Surrogate-model predictions

Task: estimate the ML-r²SCAN+rVV10 result for Fm-3m Co(111) on Pm-3m MgAu(110).
Answer: work per unit area to separate the interface into two free surfaces 2.8 J/m²

Task: estimate the ML-r²SCAN+rVV10 result for Ti5Se4 (110) on NaBr (100) (remark: this method failed a lab check: work of separation).
Answer: work per unit area to separate the interface into two free surfaces 0.3 J/m²